Estimated by a model fitted to DFT

Calculations on Ti_C + V_C complex [-1] in SiC (3C) with ML-r2SCAN yield a hopping barrier for long-range diffusion of 4.35 eV.
Calculations on the +5 state of Ta_int in Hf0.5Zr0.5O2 in hafnia's polar orthorhombic form, with Hf and Zr in alternate (001) planes with ML-r2SCAN yield a migration enthalpy of 2.47 eV.
Calculations on mobile interstitial S in the 0 charge state in HfSiO4 (space group I41/amd) (zircon-type) with ML-estimated r2SCAN yield a diffusion barrier of 0.5 eV.
With ML-predicted r2SCAN, we obtain for Co_i^+1 in quartz-type GeO2 a migration barrier of 0.3 eV.
With ML-r2SCAN, we obtain for interstitially diffusing Ru with charge +2 in CdTe (zinc-blende) a hopping barrier for long-range diffusion of 0.84 eV.
With ML-predicted HSE06, we obtain for F substituting O and migrating via a O vacancy carrying total charge +3 in TiO2 (space group I41/amd) (anatase) a hopping barrier for long-range diffusion of 1.3 eV.
With surrogate r2SCAN, we obtain for Ta_Al + V_Al complex carrying total charge -2 in θ-Al2O3 a kinetic barrier to long-range diffusion of 2.78 eV.
Calculations on interstitial Ni atoms carrying total charge 0 in SiGe, ordered as zinc blende (the real alloy is random) with ML-predicted r2SCAN yield a migration enthalpy of 0.46 eV.
With ML-estimated r2SCAN, we obtain for migration of interstitial Sc in AlN (space group P63mc) (wurtzite, charge +3) an activation energy for migration of 1.75 eV.
Calculations on diffusing Re interstitials in charge state +1 in Ga2O3 (space group C2/m) (β-phase) with ML-predicted r2SCAN yield an energy barrier for diffusion (excluding formation) of 1.46 eV.
With estimated r2SCAN, we obtain for arsenic migration by the interstitial mechanism in ZrO2 (space group P42/nmc) (tetragonal, charge -1) a migration enthalpy of 0.88 eV.
With ML-r2SCAN, we obtain for vacancy-mediated chlorine diffusion in Sc2O3 (space group Ia-3) (bixbyite, on O's site, paired with a vacancy of O, charge +3) a migration enthalpy of 1.76 eV.